According to ML-r2SCAN+U+rVV10, CoF₂H₆N₂ (C2/m) has a phonon free energy F_ph(600 K) of 123 meV per atom.
At the ML-r2SCAN+rVV10 level, Ca₄OPSb (I4mm) shows a phonon free energy F_ph(600 K) of -136 meV per atom.
According to ML-DFT-r2SCAN, LiMgPd8Au6 (P-1) has a phonon free energy F_ph(600 K) of -195 meV per atom.
At the ML-DFT-r2SCAN level, Al₂CaO₈Ti₂ (P3̄) shows a phonon free energy F_ph(600 K) of -22 meV per atom.